# A fitted model's guesses for real and hypothetical materials (not simulated directly)

Task: estimate the ML-r²SCAN+rVV10 result for Al0.86Lu0.14 metallic glass (remark: a learned potential made the glass).
Answer: gravimetric density 4.84 g/cm³

Task: estimate the ML-r²SCAN+rVV10 result for a-Hf0.43Al0.31La0.26O1.715 (remark: a learned potential made the glass).
Answer: gravimetric density 6.91 g/cm³

Q: What does ML-r²SCAN+rVV10 give for a-Si0.6Y0.19B0.18Hf0.03O1.815 (remark: a learned potential made the glass)?
A: The gravimetric density is 3.02 g/cm³.

Q: What does ML-r²SCAN+rVV10 give for amorphous Ge48Cu27Se25 (remark: a learned potential made the glass)?
A: The gravimetric density is 5.48 g/cm³.